Rough figures, taken from calculations and perturbed at random

α-Al2O3, La incorporated on the Al sublattice adjacent to F incorporated on the O sublattice; approximate HSE06 hybrid DFT; double donor level (2+/+) above E_v: 0.51 eV
α-quartz SiO2, Zr incorporated on the Si sublattice adjacent to Ga incorporated on the Si sublattice; approximate HSE06 hybrid DFT; acceptor level (0/-) above E_v: 1.53 eV
2H-AlN, Zn incorporated on the Al sublattice adjacent to Ti incorporated on the Al sublattice; approximate HSE06 hybrid DFT; acceptor level (0/-) above E_v: 4.18 eV
BN (F-43m), N-site vacancy adjacent to C incorporated on the B sublattice; approximate HSE06 hybrid DFT (remark: C_B–v_N can rearrange into a lower defect); donor level (+/0) above E_v: 4.24 eV